Formula  Space group  Functional  ρ(300 K) [uOhm cm]
As3Ga  Pm-3m  ML-r2SCAN meta-GGA  18.7
GeIr6Si4  P-6m2, no. 187  ML-r2SCAN meta-GGA  41.7
Au3MgTi6W4  P4/mmm, no. 123  ML-r2SCAN meta-GGA  33.5
Al4B6Hf9N8  P-1, no. 2  ML-r2SCAN meta-GGA  31.7
Zr3Co2CuSn  Pm-3m  ML-r2SCAN meta-GGA  77
Cu9Fe2Zr  P6/mmm, no. 191  ML-r2SCAN meta-GGA  28.8
CuGaZr  Pnma, no. 62  ML-r2SCAN meta-GGA  42.8
MgNi5Pd12Te2  P6_3mc, no. 186  ML-r2SCAN meta-GGA  37.3
Sc3Ti2Nb5Sb6  P1  ML-r2SCAN meta-GGA  92
AlHf4Re3  Pmmm, no. 47  ML-r2SCAN meta-GGA  18.4
MnPt12In3  Im-3m  ML-r2SCAN meta-GGA  22.5
N2Ti3  R-3m, no. 166  ML-r2SCAN meta-GGA  37.1
Au3Pr2Sn5  Ibam, no. 72  ML-r2SCAN meta-GGA  47
BCo2Si2  P-31m, no. 162  ML-r2SCAN meta-GGA  16.6
Bi3PtSi4  P4/mmm  ML-r2SCAN meta-GGA  28.7
Al3BaPt  I4mm, no. 107  ML-r2SCAN meta-GGA  23.2